Task: estimate the ML-r²SCAN+rVV10 with HSE06 band edges result for I4/mmm Cs2HgO2(001) on P63mc CdS(11-20).
Answer: VBM of the film relative to the substrate 1.88 eV

Q: What does ML-r²SCAN+rVV10 give for Bi<sub>2</sub>ClF<sub>5</sub> [No. 71]?
A: The bulk modulus B is 75 GPa.

Q: What does ML-r²SCAN+rVV10 give for KRb2Ca3Tl3Br18 [P2_1/m]?
A: The G-modulus is 6.1 GPa.

Q: What does ML-r²SCAN with hybrid band edges give for amorphous Be0.6Hf0.4O1.4 on monolayer MoTe2 (remark: a learned potential made the glass; this method failed a lab check)?
A: The ΔE<sub>c</sub> (barrier for electrons) is 2.43 eV.

Task: estimate the ML-DFT (r2SCAN) result for HoSiB4 [Pbam].
Answer: bulk modulus B 184 GPa

Task: estimate the ML-r²SCAN with HSE06 band edges result for Zn replacing Tl (Zn<sub>Tl</sub>) in Tl<sub>2</sub>UO<sub>4</sub> [No. 64] (in the growth environment that most promotes this defect) (remark: further charges may be stable).
Answer: defect formation enthalpy with the Fermi energy at midgap 1.14 eV

Task: estimate the ML-DFT (r2SCAN) result for ordered PdGa<sub>0.5</sub>Al<sub>0.5</sub> [No. 4].
Answer: predicted electronic band gap 0.00 eV

Task: estimate the ML-r²SCAN with HSE06 band edges result for C replacing N (C<sub>N</sub>) in Zn<sub>2</sub>PN<sub>3</sub> [No. 44] (in the growth environment that most promotes this defect) (remark: further charges may be stable).
Answer: defect formation enthalpy with the Fermi energy at midgap 1.90 eV

Q: What does ML-r²SCAN+U and HSE06 give for Co<sub>2</sub>(CO<sub>3</sub>)Cl<sub>2</sub> [No. 11]?
A: The total (electronic + ionic) dielectric constant is 6.51.

Task: estimate the ML-DFT (r2SCAN) result for Sc<sub>4</sub>Hf<sub>2</sub>Zr(103) surface [No. 71].
Answer: vacuum work function 3.39 eV

Task: estimate the ML-r²SCAN+rVV10, quasi-harmonic to first order result for CsRb7AgBi3 [P2].
Answer: average linear CTE at 300 K (r2SCAN) 31.1 ppm/°C

Q: What does ML-DFT (r2SCAN) give for ScRhSn(001) surface [No. 139]?
A: The vacuum work function is 3.84 eV.

Task: estimate the ML-DFT (PBEsol) result for NbCo<sub>3</sub> [No. 221].
Answer: predicted electronic band gap 0.00 eV

Task: estimate the ML-r²SCAN with HSE06's shift result for amorphous Y53Sb47 oxynitride with 63% N (remark: a learned potential made the glass; this method failed a lab check).
Answer: predicted Tauc gap 2.45 eV

Q: What does ML-r²SCAN+rVV10 give for 1L MoSe<sub>2</sub>/NiAl(110)?
A: The ideal work of separation (unrelaxed) is 0.74 J/m^2.

Task: estimate the ML-DFT (r2SCAN) result for amorphous Ta-B-Al (23 at.% B and 12 at.% Al, balance Ta) (remark: a learned potential made the glass).
Answer: mass density 13.55 g/cc

Task: estimate the ML-HSE06 + spin-orbit coupling result for a Hg<sub>0.3125</sub>Cd<sub>0.6875</sub>Se<sub>0.375</sub>Te<sub>0.625</sub>/GaAs<sub>1−x</sub>Sb<sub>x</sub> (x = 0.875) heterostructure on CdTe(110) (remark: this method failed a lab check).
Answer: VBM of the first layer relative to the second layer -0.72 eV

Task: estimate the ML-DFT (r2SCAN) result for ordered CdIn<sub>0.5</sub>Al<sub>0.5</sub>CN<sub>3</sub> [No. 122].
Answer: r2SCAN electronic dielectric constant 4.30

Q: What does ML-DFT (r2SCAN) give for GdInCu<sub>2</sub>Ni<sub>2</sub> [No. 76]?
A: The plasma energy ħω_p is 3.49 eV.

Task: estimate the ML model of a dielectric-dependent hybrid + spin-orbit coupling result for a β-AlGaO<sub>3</sub>/β-AlIn<sub>x</sub>Ga<sub>1−x</sub>O<sub>3</sub> (x = 0.25) heterostructure on β-Al<sub>0.25</sub>Ga<sub>1.75</sub>O<sub>3</sub>(010) (remark: this method failed a lab check).
Answer: VBM of the first layer relative to the second layer 0.08 eV

Task: estimate the ML model of a dielectric-dependent hybrid + spin-orbit coupling result for a Sr<sub>0.5</sub>Pb<sub>0.5</sub>Zr<sub>0.25</sub>Ti<sub>0.75</sub>O<sub>3</sub>/YIn<sub>x</sub>Lu<sub>1−x</sub>O<sub>3</sub> (x = 0.75) heterostructure on Ca<sub>0.5</sub>Pb<sub>0.5</sub>SnO<sub>3</sub>(001) (remark: this method failed a lab check).
Answer: VBM of the first layer relative to the second layer 0.65 eV

Task: estimate the ML-DFT (r2SCAN) result for the (100) surface of SnGeSiS6 [P-1].
Answer: surface energy per unit area 0.14 J/m^2

Q: What does ML-DFT (r2SCAN) give for Hf2GaPd [Fm-3m]?
A: The bulk modulus B is 142 GPa.

Task: estimate the ML-DFT (r2SCAN) result for Li<sub>2</sub>PrLaTe<sub>4</sub>(31-1) surface [No. 10] (remark: 4f levels left out).
Answer: ionization potential 5.03 eV